Estimated by a model fitted to DFT

crystal & symmetry & case & functional & remark & result \\
\hline
α-quartz SiO2 & - & Sc on Si's site next to interstitial Cu & surrogate HSE06 & - & neutral binding energy 6.63 eV \\
zinc-blende ZnS & F-43m & Ag on the Zn sublattice and one B atom in place of a host Zn atom on neighbouring sites & ML-estimated HSE06 & - & E_B (neutral) 3.34 eV \\
Si & - & -1 state of substitutional I on the Si sublattice diffusing with a Si vacancy, diamond-cubic & ML-r2SCAN & - & long-range migration barrier 1.92 eV \\
ZrO2 & P21/c & Re migration by the interstitial mechanism, monoclinic, charge 0 & ML-estimated r2SCAN & - & migration barrier 2.64 eV \\
orthorhombic YF3 & - & Co interstitial in the 0 charge state & surrogate HSE06 & - & migration energy 0.78 eV \\
β-Si3N4 & - & Hf on Si's site next to La on Si's site & ML-predicted HSE06 & - & energy lowering upon pairing, Hf_Si(0) + La_Si(-1) → Hf_Si–La_Si(-1) 0.2 eV \\
hexagonal La2O3 & - & F on the O sublattice as a nearest neighbour of the C-on-O substitution & ML-estimated HSE06 & - & energy lowering upon pairing, C_O(-2) + F_O(-1) → C_O–F_O(-3) 0.15 eV \\
wurtzite GaN & P63mc & C interstitial paired with Zr at a site normally held by Ga at nearest-neighbour distance & surrogate HSE06 & shallow levels aren't counted & location of ε(+2/+1) above the valence band edge 1.2 eV \\
cubic Y2O3 & Ia-3 & nearest-neighbour pair of Mg occupying one Y site and F occupying one O site & surrogate HSE06 & - & charge-conserving binding energy for F_O(-1) + Mg_Y(-1) → F_O–Mg_Y(-2) -0.07 eV \\
cubic GaAs & - & K substituting for Ga next to the Cl-on-As substitution & ML-estimated HSE06 & shallow levels aren't counted & +1/0 thermodynamic level (from VBM) 0.07 eV \\
polar orthorhombic HfO2 & - & Mg at a site normally held by Hf immediately neighbouring substitutional Mo on the Hf site & ML-estimated HSE06 & shallow levels aren't counted & ε(0/-1) above the valence band maximum 3.14 eV \\
wurtzite BeO & P63mc & F_O-S_O complex & ML-HSE06 & shallow levels aren't counted & thermodynamic +3/+2 level above the valence band 0.47 eV \\
β-Ga2O3 & C2/m & Al_Ga-K_Ga pair & surrogate HSE06 & - & binding energy of the complex formed via Al_Ga(0) + K_Ga(+1) → Al_Ga–K_Ga(+1) 0.26 eV \\
2H-AlN & - & As_N-Mn_i pair & ML-estimated HSE06 & shallow levels aren't counted & transition level above valence band (0/-1) 5.43 eV \\
In0.5Ga0.5As, with In and Ga in alternate (001) planes (the real alloy is mostly random) & - & nearest-neighbor pair of an extra, interstitial Li atom and Y at a Ga site & ML-HSE06 & - & binding energy (positive if they attract) (Fermi level at the conduction band's bottom) 0.11 eV \\
cuprite Cu2O & - & complex of substitutional F on the O site and Sr on the Cu sublattice at nearest-neighbour separation & ML-HSE06 & - & binding energy at E_F = the valence band's top -0.07 eV \\